Values estimated by a neural network for materials that may not exist (not calculations).

When trigonal Ta2N(10-10) on a hexagonal PbI2(0001) substrate is calculated with ML-r2SCAN+rVV10 (remark: this method failed a lab check), the work of separation is 0.93 J/m². When P-4m2 InGaSb2(100) [zincblende (110)] on P4/nmm LiOH(001) is calculated with ML-r2SCAN+rVV10 (remark: this method failed a lab check), the work of separation is 0.15 J/m². We ran ML-r2SCAN+rVV10 on cubic Ta(100) on a tetragonal Nb3B2(100) substrate (remark: this method failed a lab check) and found that its work of separation is 5.36 J/m². We ran ML-r2SCAN+rVV10 on I4/mmm NbPd3(112) on P63/mmc MoSe2(0001) (remark: this method failed a lab check) and found that its work of separation is 1.16 J/m².